KRbSb6O10 (Cc); ML-r²SCAN; ρ: 4.7 g/cm^3